Surrogate-model predictions

P63/mmc C(0001) on R-3m B13C2(0001) by ML-predicted r2SCAN+rVV10 => work per unit area to separate the interface into two free surfaces 0.8 J/m²
rhombohedral Sb(0001) on a trigonal Er2O2Se(01-11) substrate by ML-predicted r2SCAN+rVV10 (remark: this method failed a lab check: work of separation) => work per unit area to separate the interface into two free surfaces 0.3 J/m²
cubic Cu3TaS4(110) on an orthorhombic NaMgF3(001) substrate by ML-predicted r2SCAN+rVV10 => work per unit area to separate the interface into two free surfaces 0.6 J/m²
tetragonal TaNi2(110) on a trigonal Sm2O2Se(01-11) substrate by ML-predicted r2SCAN+rVV10 (remark: this method failed a lab check: work of separation) => work per unit area to separate the interface into two free surfaces 1.9 J/m²
Au(001) on Mo2B(101) (CuAl2 structure) by ML-predicted r2SCAN+rVV10 (remark: this method has passed no lab check, and failed one on pairs that react) => reversible work per unit area to separate the interface into two free surfaces 3.4 J/m²
cubic Na(110) on a hexagonal AuSn(10-11) substrate by ML-predicted r2SCAN+rVV10 => work per unit area to separate the interface into two free surfaces 1.5 J/m²
orthorhombic TiSi(001) on a trigonal SrMg2N2(0001) substrate by ML-predicted r2SCAN+rVV10 (remark: this method failed a lab check: work of separation) => work per unit area to separate the interface into two free surfaces 2.5 J/m²
orthorhombic Nb3B4(001) on an orthorhombic MoP2(021) substrate by ML-predicted r2SCAN+rVV10 => work per unit area to separate the interface into two free surfaces 3.7 J/m²
cubic BaNbO3(110) on a cubic Au(111) substrate by ML-predicted r2SCAN+rVV10 => work per unit area to separate the interface into two free surfaces 1.3 J/m²
P-3m1 MgO2H2(0001) on R-3c NdAlO3(10-11) by ML-predicted r2SCAN+rVV10 => work per unit area to separate the interface into two free surfaces 0.9 J/m²
orthorhombic Cr3C2(100) on a cubic Al(110) substrate by ML-predicted r2SCAN+rVV10 => work per unit area to separate the interface into two free surfaces 3.9 J/m²
orthorhombic SnS(100) on a trigonal SrMg2N2(10-11) substrate by ML-predicted r2SCAN+rVV10 => work per unit area to separate the interface into two free surfaces 0.5 J/m²